Surrogate-model predictions

1. α-SnO [P4/nmm], N atom occupying an O site paired with a Si atom occupying a Sn site: ML-predicted HSE06 binding energy when E_F lies at mid-gap 0.01 eV